Calculated results with some random noise added

1. beta-Si3N4, Al_Si-O_N pair: approximate HSE06 (remark: the host may rearrange around Al_Si–O_N(-2); the host may rearrange around O_N(-3); some electrons of O_N(-3) may be the host's own) binding energy when E_F lies at the conduction band's bottom -1.47 eV
2. α-quartz SiO2, B on Si's site next to interstitial H: approximate HSE06 (remark: B_Si–H_i(-2) is lower with its parts further apart; the host may rearrange around B_Si–H_i(-2)) position of the 0/-2 level above the VBM 7 eV
3. wurtzite AlN (space group P63mc), Ca at an Al site paired with Ca at an Al site: approximate HSE06 location of ε(+2/+1) above the valence band edge 0.55 eV
4. 4H-SiC (space group P63mc), C interstitial with B on the C sublattice as its nearest neighbour: approximate HSE06 binding energy of the -1 complex 0.53 eV
5. BN (space group P63/mmc), Zn_int carrying total charge 0, hexagonal: approximate r2SCAN energy barrier for diffusion (excluding formation) (within the (0 0 1) plane) 0.35 eV
6. crystalline InGaZnO4, with Ga and Zn ordered in rows, Mg occupying one Zn site paired with the Sn_In substitutional defect at nearest-neighbour distance: approximate HSE06 binding energy, neutral complex from neutral partners 0.1 eV
7. bulk 2H-MoS2, complex of a single N atom replacing S and a single Ta atom replacing Mo at nearest-neighbour separation: approximate HSE06 thermodynamic charge transition level (0/-1) from the valence band 0.49 eV
8. beta-Ga2O3 (space group C2/m), nearest-neighbour configuration of an extra H atom between lattice sites and Sn substituting for Ga: approximate HSE06 fixed-charge binding energy (q = +2) -0.14 eV